In place of calculations or measurements, all entries below give a machine-learned model's estimate of what the named method would yield. Some random noise has been added.

We report the ML-predicted DFT-HSE06 E_bind (neutral pair from neutral constituents, energy cost of separating the pair) for F incorporated on the O sublattice next to the N interstitial (F_O–N_i) in m-hafnium oxide as 3.6 eV.
The ML-predicted DFT-HSE06 functional places the pairing energy (neutral defects, positive means attraction) for Br at the O position adjacent to Ni at the Ge position (Br_O–Ni_Ge) in α-quartz GeO2 (No. 152) at 5.5 eV.
As for the H interstitial next to Bi substituting for O in bixbyite indium oxide (Ia-3, #206), the binding energy (positive if they attract) (between neutral defects) with ML-predicted DFT-HSE06 comes out at 0.82 eV.
With the ML-predicted DFT-HSE06 functional, the pair binding energy for neutral defects (positive means attraction) for S on O's site next to interstitial F in Si2N2O (Cmc21) works out to -0.04 eV.
The value we adopt for the ML-predicted DFT-HSE06 complex binding energy (neutral defects, positive = bound) of the Ti<sub>B</sub>-Se<sub>N</sub> associate in c-boron nitride is about 0.6 eV.
